Au3CuP4Sr2 [P-4m2, #115]
functional: ML-DFT (r2SCAN)
mean interband ε2 from 800 to 2500 nm: 20

BaP2O6 [P63/mcm]
functional: ML-DFT (r2SCAN)
estimated least direct gap slope with log volume: -5.4 eV

YVO4(100) with a Tl(0001) overlayer
functional: ML-r²SCAN+rVV10
spacing: 2.4 Å

La2O4Pt [Cmce, #64]
functional: ML-DFT (r2SCAN)
vibrational free energy (50 K): 51 meV/atom